ML-r2SCAN, quasi-harmonic to first order predicts that Au$_{3}$La$_{3}$Sb$_{4}$ in I$\bar{4}$3d has a mean linear thermal expansion at 300 K by r2SCAN of 14 10⁻⁶/K. ML-r2SCAN, quasi-harmonic to first order gives Au$_{5}$Ge$_{10}$Ni$_{2}$Rh$_{4}$Sc$_{3}$ in Immm a mean linear thermal expansion at 300 K by r2SCAN of 13 10⁻⁶/K. ML-r2SCAN meta-GGA gives Ga$_{3}$Ti$_{5}$ in P6$_{3}$/mcm a mean linear thermal expansion at 300 K of 9 ppm/K. ML-r2SCAN, quasi-harmonic to first order gives Al$_{12}$C$_{15}$GeTa$_{5}$Zr$_{6}$ in R$\bar{3}$m a mean linear thermal expansion at 300 K by r2SCAN of 6 10⁻⁶/K. ML-r2SCAN meta-GGA predicts that Bi$_{4}$GeS$_{7}$ in C2/m has a mean linear thermal expansion at 300 K of 18 ppm/K. ML-r2SCAN, quasi-harmonic to first order gives GaO$_{3}$Sc in Pnma a mean linear thermal expansion at 300 K by r2SCAN of 8 10⁻⁶/K. ML-r2SCAN, quasi-harmonic to first order gives LiBe45Ga6Bi2 in P4mm a mean linear thermal expansion at 300 K by r2SCAN of 14 10⁻⁶/K. ML-r2SCAN meta-GGA gives As$_{15}$Cu$_{2}$Mg$_{3}$Ni$_{5}$ in F$\bar{4}$3m a mean linear thermal expansion at 300 K of 10 ppm/K. ML-r2SCAN, quasi-harmonic to first order predicts that HfO$_{6}$Zn$_{2}$Zr in Fm$\bar{3}$m has a mean linear thermal expansion at 300 K by r2SCAN of 7 10⁻⁶/K. ML-r2SCAN, quasi-harmonic to first order gives GdNbO4 in C2/c a mean linear thermal expansion at 300 K by r2SCAN of 10 10⁻⁶/K. ML-r2SCAN, quasi-harmonic to first order predicts that HoBS3 in R-3c has a mean linear thermal expansion at 300 K by r2SCAN of 5 10⁻⁶/K. ML-r2SCAN, quasi-harmonic to first order gives YN in Fm-3m a mean linear thermal expansion at 300 K by r2SCAN of 9 10⁻⁶/K. ML-r2SCAN, quasi-harmonic to first order predicts that SmGa2BO6 in P-1 has a mean linear thermal expansion at 300 K by r2SCAN of 6 10⁻⁶/K. ML-r2SCAN meta-GGA predicts that Ni2Co in I4/mmm has a mean linear thermal expansion at 300 K of 11 ppm/K. ML-r2SCAN, quasi-harmonic to first order predicts that Cr$_{2}$MgO$_{4}$ in Fd$\bar{3}$m has a mean linear thermal expansion at 300 K by r2SCAN of 5 10⁻⁶/K. ML-r2SCAN, quasi-harmonic to first order predicts that Cr$_{5}$Fe$_{5}$SiSn in C2/m has a mean linear thermal expansion at 300 K by r2SCAN of 12 10⁻⁶/K. ML-r2SCAN, quasi-harmonic to first order predicts that CCa$_{3}$Hf$_{3}$NV$_{4}$W$_{2}$ in R3m has a mean linear thermal expansion at 300 K by r2SCAN of 8 10⁻⁶/K. ML-r2SCAN, quasi-harmonic to first order gives B$_{2}$MoO$_{6}$ in Ibam a mean linear thermal expansion at 300 K by r2SCAN of 11 10⁻⁶/K. ML-r2SCAN+rVV10 predicts that CdSe in P63mc has a mean linear thermal expansion at 300 K of 3 ppm/K. ML-r2SCAN, quasi-harmonic to first order gives Al$_{2}$MoNb$_{2}$Zn$_{3}$ in Pm$\bar{3}$m a mean linear thermal expansion at 300 K by r2SCAN of 9 10⁻⁶/K. ML-r2SCAN meta-GGA predicts that Fe$_{2}$S$_{8}$SiZn$_{3}$ in Aem2 has a mean linear thermal expansion at 300 K of 8 ppm/K. ML-r2SCAN meta-GGA gives Ac$_{2}$O$_{10}$Se$_{3}$ in C2/c a mean linear thermal expansion at 300 K of 11 ppm/K. ML-r2SCAN meta-GGA gives CuPbCr4S8 in Cmcm a mean linear thermal expansion at 300 K of 11 ppm/K. ML-r2SCAN+rVV10 predicts that GePtS in P2$_{1}$3 has a mean linear thermal expansion at 300 K of 7 ppm/K. ML-r2SCAN meta-GGA gives Co$_{4}$Ir$_{5}$Ni in P2/m a mean linear thermal expansion at 300 K of 9 ppm/K. ML-r2SCAN meta-GGA predicts that CaTiAl4 in P4/nmm has a mean linear thermal expansion at 300 K of 13 ppm/K. ML-r2SCAN+U gives CoCuS$_{2}$ in R$\bar{3}$m a mean linear thermal expansion at 300 K of 7 ppm/K. ML-r2SCAN, quasi-harmonic to first order gives N$_{2}$ScTi$_{3}$ in P6$_{3}$/mmc a mean linear thermal expansion at 300 K by r2SCAN of 7 10⁻⁶/K. ML-r2SCAN, quasi-harmonic to first order predicts that GaKO$_{4}$Si in P31c has a mean linear thermal expansion at 300 K by r2SCAN of 8 10⁻⁶/K. ML-r2SCAN, quasi-harmonic to first order predicts that BeAlBO4 in R-3 has a mean linear thermal expansion at 300 K by r2SCAN of 2 10⁻⁶/K. ML-r2SCAN meta-GGA gives Ga$_{2}$Se$_{4}$Zn in I$\bar{4}$ a mean linear thermal expansion at 300 K of 9 ppm/K. ML-r2SCAN, quasi-harmonic to first order predicts that CLaPd$_{2}$ in R$\bar{3}$m has a mean linear thermal expansion at 300 K by r2SCAN of 9 10⁻⁶/K.